Estimated by a model fitted to DFT

ML-estimated r²SCAN+rVV10 gives an orthorhombic disilicon dinitride oxide (100)/monoclinic arsenic telluride (100) stack a work of interfacial separation of 0.95 J m-2.
ML-estimated r²SCAN+rVV10 gives a rhombohedral Bi3Se4 (0001)/MAX-phase Ti2GaN (0001) stack a work of interfacial separation of 3.52 J m-2.
ML-estimated r²SCAN+rVV10 predicts that a B2 NdZn (100)/cubic ruthenium diselenide (100) stack (remark: this method failed a lab check: work of separation) has a work of interfacial separation of 2.98 J m-2.
ML-estimated r²SCAN+rVV10 gives I4/m Zr5Te4(110) on I41/amd LuVO4(110) (remark: this method failed a lab check: work of separation) a work of interfacial separation of 0.78 J m-2.
ML-estimated r²SCAN+rVV10 gives a face-centered cubic platinum (100)/MAX-phase Ti2GaN (0001) stack a work of interfacial separation of 6.63 J m-2.
ML-estimated r²SCAN+rVV10 predicts that a hexagonal tantalum diboride (0001)/rhombohedral bismuth telluride (0001) stack (remark: this method failed a lab check: work of separation) has a work of interfacial separation of 2 J m-2.
ML-estimated r²SCAN+rVV10 predicts that a tetragonal trinickel phosphide (100)/tetragonal Nb3B2 (110) stack has a work of interfacial separation of 4.67 J m-2.
ML-estimated r²SCAN+rVV10 gives a body-centered cubic molybdenum (100)/orthorhombic titanium digermanide (001) stack a work of interfacial separation of 4.18 J m-2.
ML-estimated r²SCAN+rVV10 predicts that Fm-3m YB12(110) on Fm-3m YH2(110) has a work of interfacial separation of 3.12 J m-2.
ML-estimated r²SCAN+rVV10 predicts that a β-Co (110)/monoclinic tantalum trisulfide (10-2) stack has a work of interfacial separation of 2.09 J m-2.
ML-estimated r²SCAN+rVV10 gives copper (001) deposited on Ca-terminated calcium stannate (010) (orthorhombic perovskite structure) (remark: this method failed a lab check: a work of adhesion's change between two substrates) a work of separation (WoS) of 1.11 J m-2.
ML-estimated r²SCAN+rVV10 gives a delafossite PtCoO2 (01-12)/trigonal titanium disulfide (0001) stack (remark: this method failed a lab check: work of separation) a work of interfacial separation of 0.77 J m-2.
ML-estimated r²SCAN+rVV10 gives Pm-3m YPd3(110) on P63/mmc Be(10-10) a work of interfacial separation of 3.65 J m-2.
ML-estimated r²SCAN+rVV10 predicts that Fm-3m Pt(100) on F-43m GaN(100) (remark: this method failed a lab check: work of separation) has a work of interfacial separation of 4.38 J m-2.
ML-estimated r²SCAN+rVV10 gives an orthorhombic Y3Ge5 (010)/B1 holmium arsenide (100) stack a work of interfacial separation of 1.16 J m-2.
ML-estimated r²SCAN+rVV10 gives a cubic Ba3SnO (100)/orthorhombic Gd3NbO7 (010) stack (remark: this method failed a lab check: work of separation) a work of interfacial separation of 1.63 J m-2.
ML-estimated r²SCAN+rVV10 predicts that a tetragonal titanium hydride (101)/tetragonal KInTe2 (110) stack (remark: this method failed a lab check: work of separation) has a work of interfacial separation of 0.86 J m-2.
ML-estimated r²SCAN+rVV10 predicts that a cubic strontium selenide (100)/orthorhombic Rb2PtS2 (001) stack has a work of interfacial separation of 0.27 J m-2.
ML-estimated r²SCAN+rVV10 gives TiAl(101) on Nb-ended NbB2(0001) (aluminium diboride structure) (remark: this method has passed no lab check, and failed one on pairs that react) a work of separation (WoS) of 4.51 J m-2.
ML-estimated r²SCAN+rVV10 predicts that Fd-3m MgCu2(111) on Aea2 Si2CN4(100) (remark: this method failed a lab check: work of separation) has a work of interfacial separation of 1.51 J m-2.
ML-estimated r²SCAN+rVV10 gives a cubic TiRu (110)/fcc copper (111) stack a work of interfacial separation of 3.8 J m-2.
ML-estimated r²SCAN+rVV10 gives a cubic indium arsenide (110)/cubic strontium sulfide (100) stack a work of interfacial separation of 0.5 J m-2.
ML-estimated r²SCAN+rVV10 predicts that titanium aluminide (101) deposited on divanadium carbide (110) (ζ-Fe2N structure) (remark: this method has passed no lab check, and failed one on pairs that react) has a work of separation (WoS) of 4.02 J m-2.
ML-estimated r²SCAN+rVV10 gives Cmce CoGe2(110) on P63/mmc Cr2AlC(10-10) a work of interfacial separation of 2.54 J m-2.
ML-estimated r²SCAN+rVV10 gives a cubic sodium bromide (100)/orthorhombic silicon diselenide (010) stack a work of interfacial separation of 0.23 J m-2.
ML-estimated r²SCAN+rVV10 predicts that a monoclinic Ni3Sn4 (100)/cementite-type Cr3C (011) stack has a work of interfacial separation of 4.08 J m-2.
ML-estimated r²SCAN+rVV10 predicts that a fcc copper (110)/triclinic Nb2Se9 (001) stack (remark: this method failed a lab check: work of separation) has a work of interfacial separation of 1.36 J m-2.
ML-estimated r²SCAN+rVV10 predicts that a cubic lanthanum monoselenide (100)/cubic indium arsenide (100) stack (remark: this method failed a lab check: work of separation) has a work of interfacial separation of 1.37 J m-2.
ML-estimated r²SCAN+rVV10 gives a trigonal platinum diselenide (0001)/orthorhombic dicalcium silicide (001) stack (remark: this method failed a lab check: work of separation) a work of interfacial separation of 1.03 J m-2.
ML-estimated r²SCAN+rVV10 predicts that a fluorite-type PtIn2 (110)/cubic FeCo (110) stack has a work of interfacial separation of 2.89 J m-2.
ML-estimated r²SCAN+rVV10 gives a tetragonal niobium arsenide (101)/orthorhombic Nb2B3 (010) stack a work of interfacial separation of 3.48 J m-2.
ML-estimated r²SCAN+rVV10 predicts that Zr(0001) on Si3N4(10−10) (α-silicon nitride structure) (remark: this method failed its lab check) has a work of separation (WoS) of 3.57 J m-2.